Values estimated by a neural network for possibly hypothetical materials (not simulated directly).

We ran ML-r2SCAN meta-GGA on triclinic Nb₃Rh₂Pd in P-1, #2 and found that its shear modulus μ is 71 GPa. When orthorhombic Ba₃In₄(011) surface in Immm, #71 is calculated with ML-r2SCAN meta-GGA, the vacuum work function is 2.5 eV. When amorphous W57Sn27Sb16 oxide is calculated with ML-r2SCAN+rVV10 (remark: a learned potential made the glass), the material density is 5.9 g/cm³. When a neutral S vacancy defect in monoclinic La₂ScCrS₆ in P2₁/c, #14 (S-rich) is calculated with ML-r2SCAN meta-GGA, the energy of formation is 3.2 eV. We ran ML-r2SCAN+U on monoclinic Fe₃O₂F₅ in P2₁/c, #14 and found that its predicted electronic band gap is 2.6 eV. We ran ML-r2SCAN+rVV10 on amorphous Sb₀.₄₂Te₀.₂₈W₀.₂₁Ga₀.₀₉ (remark: a learned potential made the glass) and found that its formation energy is 0.1 eV per atom. We ran ML-r2SCAN, without spin-orbit coupling, over all directions on Be2Al5P5Se2 in Imm2 and found that its effective mass of electrons is 0.4 mₑ. We ran ML-r2SCAN+rVV10 on AlGe2As in Amm2 (temperature: 300) and found that its κ_L (avg., isotopically pure, 300 K, r2SCAN-BTE) is 33 W/m·K. We ran ML-r2SCAN+U and HSE06 on triclinic Y₂Bi₂PdO₁₂ in P1, #1 and found that its static dielectric constant ε_0 is 12. When the N-terminated TaN(11−21) (ε-TaN structure)–Pt(001) interface is calculated with ML-r2SCAN+rVV10 (remark: this method failed a lab check), the W_sep is 3.6 J/m^2. When the H interstitial in hexagonal Ba₃SbN in P6₃/mmc, #194 is calculated with ML-DD-RSH-CAM (remark: further charges may be stable), the donor level (+1/0) above E_v is 1.4 eV. When PdCoO₂(01-12) on Mg₂Si(111) is calculated with ML-r2SCAN+rVV10 (remark: this method failed a lab check), the W_sep is 1.6 J/m^2.